Properties predicted by machine learning for possibly hypothetical materials.

ML-r2SCAN with HSE06 band edges predicts that Ti2Pd3 in contact with 3C-SiC (110) (remark: this method failed a lab check) has a hole injection barrier of 1.67 eV.

ML-r2SCAN with HSE06 band edges predicts that YGa2 in contact with c-BN (110) (remark: this method failed a lab check) has a hole injection barrier of 3.34 eV.

ML-r2SCAN with HSE06 band edges predicts that HfNi2Ga in contact with GaN (000-1) (remark: this method failed a lab check) has a hole injection barrier of 2.37 eV.

ML-r2SCAN with HSE06 band edges predicts that Zr2Pd in contact with diamond (111) (remark: this method failed a lab check) has a hole injection barrier of 1.33 eV.